Machine-learning estimates, not calculations

θ-Al2O3 (C2/m), S on O's site next to Ta on Al's site by ML-estimated HSE06 hybrid DFT → pair binding energy (Fermi energy at mid-gap, positive means attraction) 0.09 eV
2H-MoS₂, P–N complex (P_S–Nᵢ) by ML-predicted HSE06 hybrid DFT → pair binding energy (P_S (q = -1) + Nᵢ (q = +1) -> (P_S–Nᵢ) (q = 0), positive means attraction) 1.36 eV